Estimated by a model fitted to DFT

Formula; Space group; System; Functional; Remark; Result
monoclinic HfO2; P21/c; Si on Hf's site next to interstitial Li; ML-predicted HSE06 hybrid DFT; shallow levels aren't counted; transition level above valence band (0/-1) 4.63 eV
α-Al2O3; R-3c; C on Al's site next to Se on O's site; surrogate HSE06 hybrid DFT; shallow levels aren't counted; transition level below conduction band (+1/0) 3.34 eV